Estimates, from a fitted model

Columns: ML-estimated lattice constant a [Å]; ML-estimated thermal conductivity [W/(m K)]; ML-estimated formation energy [eV/atom]; ML-estimated point of fusion [kelvins]
rhombohedral Ni3Tl2Se2 (R-3m), 4.86 7.1 -0.25 918
rhombohedral TlH3C3Re3ClO3 (R3m), 9.6 2.3 -0.50 893
rhombohedral Ba3Mn1.22Ni0.78O6 (R-3c), 9.7 1.3 -2.53 1826
cubic LaSi3 (Pm-3m), 4.58 24 -0.48 1555
tetragonal ScBiSe2O (P4/nmm), 3.92 1.5 -1.62 1380
P213 PNiSe, 5.75 18 -0.38 1146
P63 InH3Si3O6, 10.9 2.7 -2.01 697
Fm-3m SrCdSe2, 5.88 1.3 -1.48 1437